Surrogate-model predictions

With estimated r²SCAN, we obtain for diffusion of interstitial Pd in monoclinic hafnia (P21/c, monoclinic) (neutral) a migration barrier of 2.34 eV.

With ML-r²SCAN, we obtain for diffusion of interstitial Mn in germanium (Ge) (neutral) a migration barrier of 0.31 eV.

With ML-predicted r²SCAN, we obtain for diffusion of interstitial Cr in θ-aluminum oxide (C2/m, monoclinic) (+2 charge state) a migration barrier of 0.71 eV.

Calculations on vacancy-assisted diffusion of substitutional Cd on Si sites in 3C-silicon carbide (F-43m, cubic) (+2 charge state) with surrogate HSE06 yield a migration barrier of 5.41 eV.